Surrogate-model predictions for known or invented materials.

compound, space group, case, theory, remark, result
MgVF6, P-1, -, ML-r2SCAN+U, -, bulk modulus 23.5 GPa
"Mg0.1875Cd0.8125Te/Mg0.125Cd0.875Te, pseudomorphic on CdSe0.1875Te0.8125(001)", -, -, ML-HSE06 with spin–orbit coupling, this method failed a lab check, electron barrier from the first layer into the second -0.06 eV
Ag(001) on SiO2(110) (rutile structure), -, -, ML-r2SCAN+rVV10 with HSE06 band edges, -, electron barrier 3.09 eV
ZnBeTe2, Pmn21, Br_Te, ML-r2SCAN+rVV10 with HSE06 band edges, further charges may be stable, transition level above valence band (0/-1) 1.87 eV